Machine-learning estimates, not calculations

Within estimated HSE06, C on Al's site next to Te on O's site in alpha-Al2O3 (R-3c) (remark: shallow levels aren't counted) is found to have a transition level below conduction band (-2/-3) of 1.87 eV. A complex of an interstitial Zr atom and Ta substituting for Zr at nearest-neighbour separation in baddeleyite (ZrO2) was studied in ML-predicted HSE06, where its binding energy (positive if they attract) (Ta_Zr(+1) + Zr_i(+3) → Ta_Zr–Zr_i(+4)) equals -0.36 eV. Within ML-predicted HSE06, the Li_i-N_i pair in silicon is found to have a binding energy evaluated at mid-gap of 1.08 eV. Within ML-predicted HSE06, a single Sc atom replacing Hf adjacent to P at a site normally held by Zr in HfZrO4 (Pc) (an ordered alloy) is found to have a binding energy associated with P_Zr(-3) + Sc_Hf(-1) → P_Zr–Sc_Hf(-4) of -0.18 eV. Be occupying one Ga site as a nearest neighbour of a single As atom replacing O in beta-Ga2O3 (C2/m) was studied in ML-predicted HSE06 (remark: shallow levels aren't counted), where its transition level for 0/-1 relative to the VBM equals 2.95 eV. Within ML-estimated HSE06, an extra, interstitial Be atom beside Se in place of one O atom in c-In2O3 is found to have a binding energy for Se_O(+2) + Be_i(+2) → Se_O–Be_i(+4) of -1.04 eV. A complex of substitutional Ge on the Si sublattice and a K atom at an interstitial site in 4H-SiC was studied in ML-estimated HSE06, where its energy released by the reaction Ge_Si(0) + K_i(+1) → Ge_Si–K_i(+1) equals 0.07 eV. The Ta-on-Hf substitution and a single C atom replacing Hf side by side in HfO2 (Pca21) was studied in ML-predicted HSE06, where its complex binding energy for total charge -2 equals 0.8 eV. Within ML-predicted HSE06, one N atom in place of a host O atom directly beside Be substituting for Si in α-quartz SiO2 (remark: shallow levels aren't counted) is found to have a 0/-1 level relative to the VBM of 3.15 eV. A Ta atom occupying a Ga site next to a Te_N substitution in wurtzite GaN was studied in ML-estimated HSE06 (remark: shallow levels aren't counted), where its transition level above valence band (+2/+1) equals 2.15 eV.